Estimates from a network trained on simulations for possibly hypothetical materials (not first-principles results).

When non-crystalline (Al$_{2}$O$_{3}$)$_{0.326}$(SiO$_{2}$)$_{0.519}$(Ta$_{2}$O$_{5}$)$_{0.096}$(Y$_{2}$O$_{3}$)$_{0.059}$ is calculated with ML-r2SCAN (remark: a learned potential made the glass), the estimated bandgap energy with band tails included is 4.07 eV. We ran ML-r2SCAN+rVV10 with HSE06 band edges on the Cd(0001)–SrHfO$_{3}$(001) interface and found that its n-type Schottky barrier height is 2.02 eV. We ran ML-r2SCAN+rVV10 on non-crystalline GeO$_{2}$–HfO$_{2}$–ZrO$_{2}$ (59 mol% GeO$_{2}$, 35 mol% HfO$_{2}$, 6 mol% ZrO$_{2}$) (remark: a learned potential made the glass) and found that its tensile modulus is 85 GPa. When Se migration by the vacancy mechanism in La3FeAlSe7 in P63 (charge: -2, path: the easiest) is calculated with ML-r2SCAN on a learned potential's paths, the diffusion energy barrier is 0.81 eV. When a Ga vacancy defect in tetragonal SrGa$_{2}$GeN$_{4}$ in I$\bar{4}$2m, No. 121 (in the growth that favours it most) is calculated with ML-r2SCAN with HSE06 band edges (remark: further charges may be stable), the ΔH$_{f}$ (E$_{F}$ = E$_{VBM}$ + E$_{g}$/2) is 5.57 eV. When 1L-α-In$_{2}$Se$_{3}$ (octahedral In down) contacted by NbN(100) is calculated with ML-r2SCAN+rVV10, the unrelaxed W$_{sep}$ is 1.88 J/m². We ran ML-r2SCAN on tetragonal CoGeO$_{4}$ in I$\bar{4}$, No. 82 and found that its shear modulus is 10.8 GPa. When CsAcCdTe3 in Cmcm is calculated with ML-HSE06, the estimated E$_{gap}$ is 2.41 eV.